# Surrogate-model predictions for known or invented materials

Ba3V2Ag3Sb4P3Pd3 [P4/nmm]; ML-r²SCAN; maximum ρλ over the transport axes 226 ×10⁻¹⁶ Ω m²
V2ZnAl [P4/mmm]; ML-r²SCAN; maximum ρλ over the transport axes 26.5 ×10⁻¹⁶ Ω m²
SrAg3Au8 [R3m]; ML-r²SCAN; maximum ρλ over the transport axes 20.3 ×10⁻¹⁶ Ω m²
AgAs12Ni6Zr6 [R-3m, no. 166]; ML-r²SCAN; maximum ρλ over the transport axes 63 ×10⁻¹⁶ Ω m²
CaPt4Si4 [I4/m]; ML-r²SCAN; maximum ρλ over the transport axes 52 ×10⁻¹⁶ Ω m²
CoFe7Ge8Mo4 [P-3m1, no. 164]; ML-r²SCAN; maximum ρλ over the transport axes 46.0 ×10⁻¹⁶ Ω m²
Co6NiPd5 [C2/m, no. 12]; ML-r²SCAN; maximum ρλ over the transport axes 11.5 ×10⁻¹⁶ Ω m²
Bi2La4PSe2Y3 [P2/m, no. 10]; ML-r2SCAN+rVV10; maximum ρλ over the transport axes 38.6 ×10⁻¹⁶ Ω m²
Ir5Mn4Ta [P4/mmm, no. 123]; ML-r²SCAN; maximum ρλ over the transport axes 40.0 ×10⁻¹⁶ Ω m²
BaPd2Si2 [Cmcm, no. 63]; ML-r²SCAN; maximum ρλ over the transport axes 36.3 ×10⁻¹⁶ Ω m²
BaCrH8Mg2 [P-3m1, no. 164]; ML-r²SCAN; maximum ρλ over the transport axes 397 ×10⁻¹⁶ Ω m²
AuIn2Pd5 [Pbam, no. 55]; ML-r²SCAN; maximum ρλ over the transport axes 17.6 ×10⁻¹⁶ Ω m²
SrTl2 [Imma, no. 74]; ML-r²SCAN; maximum ρλ over the transport axes 35.9 ×10⁻¹⁶ Ω m²
GeRuSc [P-62m, no. 189]; ML-r²SCAN; maximum ρλ over the transport axes 156 ×10⁻¹⁶ Ω m²
Ag10In12Sr5 [P42/mnm, no. 136]; ML-r²SCAN; maximum ρλ over the transport axes 35.9 ×10⁻¹⁶ Ω m²
Sc2TiZn2 [P4/mbm, no. 127]; ML-r²SCAN; maximum ρλ over the transport axes 40.3 ×10⁻¹⁶ Ω m²
NbRu2Ti3 [P4/mmm, no. 123]; ML-r²SCAN; maximum ρλ over the transport axes 18.9 ×10⁻¹⁶ Ω m²
AgRh5Sc6 [Immm, no. 71]; ML-r²SCAN; maximum ρλ over the transport axes 17.3 ×10⁻¹⁶ Ω m²
NiSb2Th [P4mm, no. 99]; ML-r²SCAN; maximum ρλ over the transport axes 50 ×10⁻¹⁶ Ω m²
Ta2Ti2Ge [P-1]; ML-r²SCAN; maximum ρλ over the transport axes 25.2 ×10⁻¹⁶ Ω m²
AgAl2Au2 [P-1, no. 2]; ML-r²SCAN; maximum ρλ over the transport axes 20.1 ×10⁻¹⁶ Ω m²
FeO6SiTc [P-31c, no. 163]; ML-r2SCAN+U; maximum ρλ over the transport axes 141 ×10⁻¹⁶ Ω m²
As3PtSr2 [P2/m, no. 10]; ML-r2SCAN+rVV10; maximum ρλ over the transport axes 74 ×10⁻¹⁶ Ω m²
AlGe4Sc2 [Pmm2, no. 25]; ML-r²SCAN; maximum ρλ over the transport axes 47.4 ×10⁻¹⁶ Ω m²
FeIr2V [Cmmm, no. 65]; ML-r²SCAN; maximum ρλ over the transport axes 12.4 ×10⁻¹⁶ Ω m²
Ni10S5Sc9Y6 [P-3m1, no. 164]; ML-r²SCAN; maximum ρλ over the transport axes 68 ×10⁻¹⁶ Ω m²
AgBa2Ga7 [P-4m2, no. 115]; ML-r²SCAN; maximum ρλ over the transport axes 38.3 ×10⁻¹⁶ Ω m²
In8CuAu2 [C2/m]; ML-r²SCAN; maximum ρλ over the transport axes 14.2 ×10⁻¹⁶ Ω m²
FeLa3Zn [C2/m, no. 12]; ML-r²SCAN; maximum ρλ over the transport axes 41.7 ×10⁻¹⁶ Ω m²
CaPdZn [Imm2, no. 44]; ML-r²SCAN; maximum ρλ over the transport axes 19.8 ×10⁻¹⁶ Ω m²
AlGa2Sn3Ti4 [P63/mmc, no. 194]; ML-r²SCAN; maximum ρλ over the transport axes 34.4 ×10⁻¹⁶ Ω m²
CoGaIn6 [P-1, no. 2]; ML-r²SCAN; maximum ρλ over the transport axes 21.0 ×10⁻¹⁶ Ω m²